Estimates, from a fitted model

ML-estimated room-temperature thermal conductivity [W/(cm K)]:
RbNa$_2$I$_3$, 0.009
Cd$_3$As$_{1.7}$P$_{0.3}$, 0.015
CaBaAs$_2$, 0.015
K$_2$Cu$_{0.94}$Ni$_{0.06}$As, 0.014
Zn$_{0.84}$Be$_{0.04}$Sr$_{0.024}$Mg$_{0.096}$Se, 0.028
MgCuS$_2$, 0.035
Ho2Sn2Te7, 0.0066
Zr$_2$Al$_{0.92}$B$_{0.08}$ (space group I4/mcm, No. 140), 0.13